* C16H11ClBr2OTe2 in No. 2: ML-r2SCAN+rVV10 predicted energy gap 1.92 eV
* Na17CuBi7F41 in No. 2: ML-r²SCAN predicted energy gap 1.16 eV